Estimates for ideal, clean interfaces

Q: What does ML-predicted r2SCAN+rVV10 give for the YCu5 (0001) [P6/mmm]/Ni3Ge (111) [Pm-3m] interface?
A: The work of separation W_sep is 3.65 J/m^2.

Task: estimate the ML-predicted r2SCAN+rVV10 result for the PtSn (10-10) [P63/mmc]/tin (100) [I41/amd] interface.
Answer: work of separation W_sep 1.5 J/m^2

Q: What does ML-predicted r2SCAN+rVV10 give for the titanium aluminum carbide 312 (0001) [P63/mmc]/thorium monotelluride (110) [Pm-3m] interface?
A: The work of separation W_sep is 2.62 J/m^2.

Q: What does ML-predicted r2SCAN+rVV10 give for the hafnium oxide (110) [Fm-3m]/Sc4C3 (110) [I-43d] interface?
A: The work of separation W_sep is 3.62 J/m^2.

Task: estimate the ML-predicted r2SCAN+rVV10 result for the germanium monosulfide (001) [Pnma]/barium selenide (100) [Fm-3m] interface.
Answer: work of separation W_sep 0.31 J/m^2

Task: estimate the ML-predicted r2SCAN+rVV10 result for the NbIr3 (111) [Pm-3m]/aluminum (111) [Fm-3m] interface.
Answer: work of separation W_sep 5.14 J/m^2

Q: What does ML-predicted r2SCAN+rVV10 give for P63mc InN(0001)B on C2/m ZnV2O6(10-1)?
A: The work of separation W_sep is 0.9 J/m^2.

Task: estimate the ML-predicted r2SCAN+rVV10 result for I4/mmm WSi2(001) on I-42d AgInTe2(110) (remark: this method failed a lab check: work of separation).
Answer: work of separation W_sep 1.19 J/m^2

Q: What does ML-predicted r2SCAN+rVV10 give for the zirconium trialuminide (001) [I4/mmm]/gold (110) [Fm-3m] interface?
A: The work of separation W_sep is 3.13 J/m^2.

Q: What does ML-predicted r2SCAN+rVV10 give for the ScPt (111) [Pm-3m]/SiC2N4 (111) [Pn-3m] interface (remark: this method failed a lab check: work of separation)?
A: The work of separation W_sep is 1.8 J/m^2.

Task: estimate the ML-predicted r2SCAN+rVV10 result for the ditantalum boride (001) [I4/mcm]/zirconium nitride (100) [Fm-3m] interface.
Answer: work of separation W_sep 2.84 J/m^2

Task: estimate the ML-predicted r2SCAN+rVV10 result for the titanium dioxide (100) [P42/mnm]/strontium dialuminate (100) [C2/c] interface.
Answer: work of separation W_sep 0.7 J/m^2

Task: estimate the ML-predicted r2SCAN+rVV10 result for the lithium chloride (001) (rock salt type)–CuAu (101) interface (remark: this method failed a lab check: a work of adhesion's change between two substrates).
Answer: work of separation W_sep 0.4 J/m^2

Task: estimate the ML-predicted r2SCAN+rVV10 result for the palladium monotelluride (0001) [P63/mmc]/sodium telluride (110) [Fm-3m] interface (remark: this method failed a lab check: work of separation).
Answer: work of separation W_sep 0.8 J/m^2

Task: estimate the ML-predicted r2SCAN+rVV10 result for the zinc aluminate (100) [Fd-3m]/strontium oxide (100) [Fm-3m] interface.
Answer: work of separation W_sep 1.34 J/m^2

Q: What does ML-predicted r2SCAN+rVV10 give for Fd-3m MgRh2O4(110) on Fm-3m LiI(110)?
A: The work of separation W_sep is 1.48 J/m^2.